Approximate values: calculated results with some random noise added.

The table lists the approximate r²SCAN vacancy formation energy for vacancy-assisted diffusion of substitutional Ag on Ni sites in fcc nickel as 1.33 eV.
Approximate r²SCAN predicts the vacancy formation energy for vacancy-assisted diffusion of substitutional Zr on Rh sites in fcc elemental rhodium to be about 1.64 eV.
We report the approximate r²SCAN vacancy formation energy for vacancy-assisted diffusion of substitutional Mn on Pt sites in fcc platinum (remark: In r2SCAN the guest polarises the host, so that the supercell has 16 Bohr magnetons at the lowest form, and 8 at the saddle) as about 0.09 eV.
The approximate r²SCAN number for the vacancy formation energy of vacancy-assisted diffusion of substitutional Cu on Ti sites in hcp titanium is 1.9 eV.
This section concerns vacancy-assisted diffusion of substitutional Cr on Mo sites in bcc molybdenum, whose vacancy formation energy in approximate r²SCAN is about 2.86 eV.
Method: approximate r²SCAN; property: vacancy formation energy; structure: vacancy-assisted diffusion of substitutional Ga on Cu sites in fcc copper; value: about 1.5 eV.
We report the approximate r²SCAN vacancy formation energy for Nb migration by the vacancy mechanism in Al (Fm-3m, fcc, on Al's site, paired with a vacancy of Al) as 0.5 eV.
We consider Ag migration by the vacancy mechanism in Ti (P63/mmc, hcp, on Ti's site, paired with a vacancy of Ti), for which the approximate r²SCAN vacancy formation energy is 2.61 eV.
Next is vacancy-assisted diffusion of substitutional Zn on W sites in bcc wolfram, where approximate r²SCAN puts the vacancy formation energy at 3.82 eV.
Going by approximate r²SCAN, the vacancy formation energy for vacancy-assisted diffusion of substitutional Zn on Pt sites in fcc platinum should be 0.27 eV.
Note on vacancy-assisted diffusion of substitutional Re on Rh sites in fcc elemental rhodium: vacancy formation energy with approximate r²SCAN is about 2.26 eV.
The approximate r²SCAN value of the vacancy formation energy for vacancy-assisted diffusion of substitutional vanadium on Au sites in fcc gold is about 0.37 eV.
